Learned estimates of DFT results for possibly hypothetical materials (not first-principles results):

Calculations on triclinic TaAgSb2OF14 [P1] with ML-r²SCAN yield an electronic permittivity of 2.24.